| Crystal | Symmetry | System | Functional | Remark | Result |
|---|---|---|---|---|---|
| amorphous Zr16.8Al10.5Si7.7O64.9 | - | - | ML-r²SCAN+rVV10 | a learned potential made the glass | density 4.16 g/cm3 |
| ZrNbW | #74 | (211) surface | ML-r²SCAN | - | H adsorption energy (r2SCAN) -1.18 eV |
| TiSi3Ir3Se4 | #83 | - | ML-r²SCAN+rVV10 | - | predicted bandgap 0.10 eV |
| TlFePO4 | C2/c | neutral Fe vacancy, Fe-rich | ML-r²SCAN | - | defect formation enthalpy ΔH_f 2.28 eV |
| Sr2MgPN | #2 | - | ML-HSE | - | electronic dielectric constant 6.27 |
| Ta2Se2S | #11 | - | ML-r²SCAN | - | plasma frequency 1.99 eV |
| cubic Li2S (111) on top of trigonal InSiTe3 (0001) | - | - | ML-r²SCAN+rVV10 | this method failed a lab check | W_sep 0.24 J/m² |
| In4Co9Ni27Sb8 | #186 | - | ML-r²SCAN | - | plasma frequency 2.10 eV |
| interface of GaSb0.4375As0.5625 with GaSb0.9375As0.0625, pseudomorphic on In0.6Ga0.4As(001) | - | - | ML-HSE06+SOC | this method failed a lab check | conduction band offset (second layer relative to the first layer) 0.40 eV |
| Ce2Y6Zr4N9 | #65 | neutral N vacancy, N-rich conditions | ML-r²SCAN | - | defect formation enthalpy ΔH_f 4.11 eV |
| Zr4Sc2TaN9 | #2 | - | ML-r²SCAN | - | modulus of rigidity 125 GPa |
| Cs2AgH5 | #123 | - | ML-r²SCAN | - | effective mass of electrons 0.53 m0 |